Estimates for ideal, clean interfaces

K(110)/MoSi2(001) was studied in ML-predicted r²SCAN+rVV10 (remark: this method has passed no lab check, and failed one on pairs that react), where its work of separation equals 1.05 J m-2.
Within ML-predicted r²SCAN+rVV10, the cubic BaSe(100)/cubic Si(111) interface is found to have a work of separation of 0.95 J m-2.